These calculated values have been blurred a little, so none is exact

When the 1NN complex of a single H interstitial with a single Na atom replacing Zn in wurtzite ZnO is calculated with approximate HSE06 (remark: a level of Na_Zn may be missing), the binding energy of the complex formed via Na_Zn(-1) + H_i(+1) → Na_Zn–H_i(0) is 0.61 eV. When the Si_Hf-V_O pair in Hf0.5Zr0.5O2 in hafnia's polar orthorhombic form, with Hf and Zr in alternate (001) planes is calculated with approximate HSE06 (remark: some electrons of Si_Hf(-2) may be the host's own), the complex binding energy with E_F at the conduction band's bottom is 0.13 eV.